Estimates, from a fitted model

% K₀.₂₉Se₀.₇₁: ML-estimated formation enthalpy = -0.65 eV/atom

% Li₇FeHCl₁₀: ML-estimated formation enthalpy = -1.79 eV/atom